SrPbCo₂O₂S₂ (P3m1, trigonal); ML-hybrid DFT (HSE06); predicted band gap 2.61 eV
Ti-terminated PbTiO₃(100)/In(101) interface; ML-r²SCAN+rVV10 (remark: this method failed a lab check); work of separation 0.69 J/m²
Cu₄Sn₇S₁₆ (R-3m, rhombohedral), neutral point defect Va_Sn, tin-rich environment; ML-r²SCAN+rVV10; formation energy 3.25 eV
hexagonal InGaO₃(11-20) on top of tetragonal BaO₂(110); ML-r²SCAN+rVV10 (remark: this method failed a lab check); work of separation 1.16 J/m²
Li₃Ag₂H₄ (P3m1, trigonal); ML-r²SCAN, quasi-harmonic to first order; mean linear thermal expansion at 300 K by r2SCAN 27.3 10⁻⁶/K
tin disulfide (R-3m, rhombohedral), point defect Snᵢ, under the most favorable growth conditions for the defect; ML-r²SCAN+rVV10 with HSE06 band edges (remark: further charges may be stable); formation energy with Fermi level in mid gap 0.05 eV
MnCaF₆(0001) (R-3, rhombohedral), from the bulk band edges; ML-r²SCAN+U; ionization energy 10.53 eV
Hf₂VAl(1 0 1) (P4/mmm, tetragonal); ML-DFT (r2SCAN); adsorption energy of CO by r2SCAN -3.19 eV